Within ML-HSE06+SOC, In0.375Ga0.625As0.125Sb0.875/Al0.375Ga0.625Sb on AlSb(110) (remark: this method failed a lab check) is found to have a conduction-band offset (Al0.375Ga0.625Sb minus In0.375Ga0.625As0.125Sb0.875) of 0.53 eV.
Within ML-DFT-r2SCAN, amorphous Sn37Y38Se25 (remark: a learned potential made the glass) is found to have a dielectric constant κ (static) of 21.8.
the Ge0.875Si0.125/In0.25Al0.6875Ga0.0625P heterojunction, strained to Ge (110) was studied in ML-HSE06+SOC (remark: this method failed a lab check), where its conduction-band offset (In0.25Al0.6875Ga0.0625P minus Si0.125Ge0.875) equals 0.03 eV.
Within ML-DFT-r2SCAN, Lu3Ni7B8P6Rh3 (P4mm) is found to have a ΔEf of -0.69 eV atom⁻¹.
Within ML-DFT-HSE06, YMg3N3 (R3m) is found to have a predicted electronic band gap of 2.88 eV.
Within ML-r2SCAN+rVV10, LuTaOsRu (P2/m) is found to have a shear modulus of elasticity of 111 GPa.
Within ML-DFT-r2SCAN, a (133) slab of Zr2Ni7 (C2/m) is found to have an E_vac − EF of 4.18 eV.
Within ML-r2SCAN+rVV10, amorphous Al76Si15Hf9 oxide (remark: a learned potential made the glass) is found to have a tensile modulus of 143 GPa.
ordered Ba0.75Sr0.25F2 (I4/mmm) was studied in ML-DFT-r2SCAN, where its shear modulus of elasticity equals 26.6 GPa.
the GaSb0.4375As0.5625/AlSb0.5625As0.4375 heterojunction, strained to AlAs0.8125Sb0.1875 (001) was studied in ML-HSE06+SOC (remark: this method failed a lab check), where its valence-band offset (GaAs0.5625Sb0.4375 minus AlAs0.4375Sb0.5625) equals 0.31 eV.
amorphous Sb9Ge13Se60Te18 was studied in ML-r2SCAN+rVV10 (remark: a learned potential made the glass), where its mass density equals 4.74 g cm⁻³.
A (201) slab of MgSn9Sb5 (Pbam) was studied in ML-r2SCAN+rVV10, where its γ_surf equals 0.53 J m⁻².
the CdO(100) (Fm-3m)/CaHCl(001) (P4/nmm) heterojunction was studied in ML-r2SCAN+rVV10 with HSE06 band edges, where its valence-band offset (CdO minus CaHCl) equals 1.74 eV.
La6AlPdRh5 (I-42m) was studied in ML-DFT-r2SCAN, where its incompressibility equals 77 GPa.
Within ML-DFT-r2SCAN, a (01-12) slab of Y2ZnAl3 (R-3m) is found to have a γ_surf of 1.41 J m⁻².
Within ML-DFT-r2SCAN, SrGaAs (I41/a) is found to have a shear modulus of elasticity of 28.9 GPa.
Within ML-r2SCAN+rVV10 with HSE06 band edges, a film of CuZn(110) on Ca-ended CaZrO3(010) (orthorhombic perovskite structure) is found to have an electron barrier height of 2.11 eV.
Within ML-r2SCAN+rVV10, Ba4As2Se (Fd-3m) (remark: without LO-TO splitting) is found to have a maximum zone-center phonon frequency (no LO-TO splitting) of 164 cm⁻¹.
Within ML-DFT-HSE06, Cs3CeHo2Se6 (C2/m) (remark: 4f levels left out) is found to have a predicted electronic band gap of 2.79 eV.
Within ML-DFT-r2SCAN, BaOs in contact with a-Al2O3 (remark: a learned potential made the glass; this method failed a lab check) is found to have a Φm,eff of 3.28 eV.
Within ML-DFT-r2SCAN, a (001) slab of Ta6MnNbSiAs9 (Pnma) is found to have a γ_surf of 1.23 J m⁻².
Cs3UPa2Cu3S9 (Cmcm) was studied in ML-r2SCAN+rVV10 and HSE06, where its high-frequency dielectric constant ε∞ equals 5.68.
Fm-3m Cu(111) on Fd-3m Ge(111), fit 4 was studied in ML-r2SCAN+rVV10 (remark: this method failed a lab check), where its work of separation (WoS) equals 2.37 J m⁻².
Mn on Ga's site in GaAlN2 (Pmc21) (in the growth that favours it most) was studied in ML-r2SCAN with HSE06 band edges (remark: further charges may be stable), where its formation energy with the Fermi level at midgap equals 1.29 eV.
amorphous Ti0.62Si0.33Sc0.05O1.412N0.375 was studied in ML-DFT-r2SCAN (remark: a learned potential made the glass), where its dielectric constant κ (static) equals 17.9.
Within ML-r2SCAN+rVV10, amorphous 77Sc2O3-23TeO2 (mol%) (remark: a learned potential made the glass) is found to have a tensile modulus of 120 GPa.
A (20-1) slab of Hf5MoC6 (C2/m) was studied in ML-DFT-r2SCAN, where its E_vac − EF equals 3.60 eV.
Within ML-DFT-HSE06, a (102) slab of Ca3Ga2As4 (Pnnm) (from the bulk band edges) is found to have a valence band maximum below the vacuum level of 3.76 eV.
Within ML-r2SCAN with HSE06's shift, amorphous 63.9Ta2O5-23BaO-13.1TiO2 (mol%) (remark: a learned potential made the glass; this method failed a lab check) is found to have a predicted Eg (Tauc) of 4.58 eV.
Mn2CrSbS6 (P-31m) was studied in ML-DFT-HSE06, where its predicted electronic band gap equals 0.00 eV.
Within ML-DFT-r2SCAN, a (11-2) slab of Pt8Ga2Sn (C2/m) is found to have a γ_surf of 1.35 J m⁻².
Within ML-r2SCAN+rVV10, Zn3O2(CO3) (Pmn2_1) is found to have an effective hole mass of 2.33 m0.